{"formula": "Zn2Ta2O7", "sg": "C2/m", "case": "O vacancy", "xc": "ML-HSE06 hybrid DFT", "remark": "further charges may be stable", "ε(0/−) − E_v [eV]": 4.35}
{"formula": "ordered Ga₀.₅In₀.₅F₃", "sg": "R3̄, rhombohedral", "case": "S incorporated on the F sublattice (S_{F})", "xc": "ML-HSE06 hybrid DFT", "remark": "further charges may be stable", "ε(0/−) − E_v [eV]": 5.24}
{"formula": "Ag₂CdSiSe₃S", "sg": "Cm, monoclinic", "case": "Co incorporated on the Cd sublattice (Co_{Cd})", "xc": "ML-r2SCAN+rVV10 with HSE06 band edges", "remark": "further charges may be stable", "ε(0/−) − E_v [eV]": 1.27}
{"formula": "Ba₂BiInSe₅", "sg": "Cmc2₁, orthorhombic", "case": "N incorporated on the Se sublattice (N_{Se})", "xc": "ML-r2SCAN+rVV10 with HSE06 band edges", "remark": "further charges may be stable", "ε(0/−) − E_v [eV]": 0.34}
{"formula": "La6Zn2O10(O2)", "sg": "Cm", "case": "Zn vacancy", "xc": "ML-DD-RSH-CAM", "remark": "further charges may be stable", "ε(0/−) − E_v [eV]": 1.91}
{"formula": "Cu₂CdSnSe₄", "sg": "Pmn2₁, orthorhombic", "case": "Se-site vacancy (V_{Se})", "xc": "ML-r2SCAN with HSE06 band edges", "remark": "further charges may be stable", "ε(0/−) − E_v [eV]": 0.82}
{"formula": "Pb2Bi2Se5", "sg": "P-3m1", "case": "Se vacancy", "xc": "ML-DD-RSH-CAM", "remark": "further charges may be stable", "ε(0/−) − E_v [eV]": 0.86}
{"formula": "Li4InF7", "sg": "F-43m", "case": "F vacancy", "xc": "ML-DD-RSH-CAM", "remark": "further charges may be stable", "ε(0/−) − E_v [eV]": 9.34}